Output of a DFT surrogate:

crystal, functional, remark, n-type barrier height [eV]
single-layer PbI₂ supported on Pb (111), ML-r2SCAN+rVV10 with HSE06 band edges, this method failed a lab check, -0.30
single-layer MoTe₂ supported on Ni (111), ML-r2SCAN+rVV10 with HSE06 band edges, this method failed a lab check, 0.71